Surrogate-model predictions

formula & method & remark & work of separation [J/m²] \\
\hline
cubic NdHg (111) deposited on tetragonal BiOCl (001) & estimated r2SCAN+rVV10 & this method failed a lab check: work of separation & 1.1 \\
P-6m2 WC(11-20) on Fm-3m RbBr(100) & estimated r2SCAN+rVV10 & this method failed a lab check: work of separation & 0.7 \\